All results below come from a machine-learned surrogate that estimates what the named method would give; none is a calculation or measurement. Some random noise has been added.

ML-estimated r2SCAN meta-GGA relaxed interfacial work of separation for the Au(111)/IrO2(110) boundary decorated with boron at 13.3 atoms per nm² (remark: not checked against measurements): 1.4 J/m^2.
With the ML-estimated HSE06 hybrid DFT functional, the pairing energy (neutral defects, isolated defects minus complex) for a substitutional Bi impurity at the S site next to a Li interstitial in 2H-MoS2 (P6_3/mmc, hexagonal) works out to 1.2 eV.
Within the ML-estimated r2SCAN meta-GGA approximation, the bulk-to-interface transfer energy (dopant energy at the best interface site minus that in the semiconductor) for the Zr_i defect in the interfacial region of CuAl/Si(111) (remark: an idealized interface) takes the value -2.28 eV.
ML-estimated HSE06 hybrid DFT association energy (neutral pair from neutral constituents, positive = bound) for Zn_i-Ni_i in cadmium telluride: 1.06 eV.
The predicted pair binding energy (neutral pair from neutral constituents, > 0 is attractive) for the N(P)–W(i) center in zinc-blende GaP, using ML-estimated HSE06 hybrid DFT, is about 1.0 eV.
Next is La on Ga's site next to interstitial O in β-Ga2O3 (C2/m), where ML-estimated HSE06 hybrid DFT puts the complex binding energy (neutral defects, energy cost of separating the pair) at 0.31 eV.
For Cl at an interstitial site next to N at an interstitial site (Cl_i–N_i) in 2H-WS2 (P6_3/mmc), ML-estimated HSE06 hybrid DFT gives the binding energy E_b (neutral defects, energy released on pairing) as about 0.67 eV.
We report the ML-estimated HSE06 hybrid DFT binding energy E_b (neutral defects, positive = bound) for the N_{S}-Te_{S} complex in zinc blende ZnS as about 1.3 eV.
[ML-estimated r²SCAN+rVV10] The work of separation for BaO(110) covered first with hydrogen at 13.9 atoms per nm² and then with Ta(110) (remark: this method failed a lab check: a work of adhesion's change between two substrates) is about 1.1 J/m^2.
Our ML-estimated HSE06 hybrid DFT estimate of the binding energy of the complex (neutral pair from neutral constituents, positive = bound) for Mg on Sn's site next to interstitial Cu in alpha-SnO (P4/nmm) is about 0.5 eV.
For Ca on Si's site next to Fe on Si's site in zinc-blende SiGe (F-43m, an ordered alloy), ML-estimated HSE06 hybrid DFT gives the association energy (isolated defects minus complex) for neutral defects as 0.7 eV.
For reference, the ML-estimated HSE06 hybrid DFT binding energy (positive if they attract) (between neutral defects) for a nickel interstitial complexed with a tungsten-for-titanium substitution in antiferrodistortive TiSrO3 is 2.1 eV.
In this work, the dopant segregation energy (best interface site relative to the semiconductor interior, negative if the interface is preferred) for a single antimony atom replacing Si located at the Si(001)/PtIn2 boundary (remark: an idealized interface) at the ML-estimated r2SCAN meta-GGA level is -1.4 eV.
Property: binding energy for neutral defects (energy cost of separating the pair); system: the Sn–Pt complex (Sn_Si–Ptᵢ) in sinoite (Si₂N₂O); ML-estimated HSE06 hybrid DFT value: 1.37 eV.
With exchange and correlation described by ML-estimated r2SCAN meta-GGA, the interfacial work of separation (both surfaces relaxed, impurity retained by the one that binds it more strongly) for Ba(110)/N-terminated Ti3AlN(001) with 6.7 hydrogen atoms per square nanometre between film and substrate (remark: not checked against measurements) is 1.1 J/m^2.
For a system consisting of the Mo(110)/polar orthorhombic hafnia-structured HfO2(100) stack with 9.2 atoms/nm² of nitrogen between the layers (remark: this method failed a lab check: a work of adhesion's change between two substrates), the ML-estimated r²SCAN+rVV10 relaxed separation energy per unit area is 1.8 J/m^2.
Property: segregation energy per dopant atom; system: the S_i defect at the Si(110) face beneath a layer of EuSi2 (remark: an idealized interface); ML-estimated r2SCAN meta-GGA value: -4.4 eV.
